# Machine-learning estimates for possibly hypothetical materials

Calculations on S on Se's site in Ac2SeS2 [Immm] (in the growth that favours it most) with ML-r²SCAN with HSE06 band edges (remark: further charges may be stable) yield a midgap formation energy of 0.11 eV.